Output of a DFT surrogate for materials that may not exist (not first-principles results).

Task: estimate the ML-DFT (r2SCAN) result for Pd7Pt4Cu (Ibam).
Answer: predicted E_gap 0.00 eV